Calculated results with some random noise added

θ-Al₂O₃, Ar interstitial migration, neutral by approximate r2SCAN -> migration barrier along [0 1 0] 0.83 eV